Surrogate-model predictions

C15 ZrW2(110) grown on hexagonal Zr(0001) by surrogate r²SCAN+rVV10 -> work of interfacial separation 4.52 J/m2